monolayer phosphorene on Co(0001) was studied in ML-r²SCAN+rVV10 with HSE06 band edges (remark: this method failed a lab check), where its electron barrier equals 0.6 eV.
Within ML-r²SCAN, tetragonal HoHfGe (P4/nmm) is found to have a shear modulus of 55 GPa.
Within ML-r²SCAN and r²SCAN+rVV10, hexagonal Na3Sr2PaTe6 (P-6) is found to have a static permittivity of 13.
RbCs2P (Fm-3m) was studied in ML-r²SCAN+rVV10, where its mean electron mass equals 0.3 electron masses.
Within ML-r²SCAN, NaCl-type gadolinium arsenide (remark: without LO-TO splitting) is found to have a top optical phonon of 145 cm⁻¹.
the orthorhombic Sr3Sc2Sn2Ge3Pd10 (0 1 1) surface (Imma) was studied in ML-r²SCAN, where its surface energy equals 1.0 J/m².
N vacancy in Mg2Ga4Si3C2N12 (P-42m) was studied in ML-HSE06 (remark: further charges may be stable), where its transition level above valence band (0/-1) equals 3.4 eV.
Within ML-r²SCAN+rVV10, rhombohedral Ni3RhSnSe2 (R-3m) is found to have a shear modulus of 46 GPa.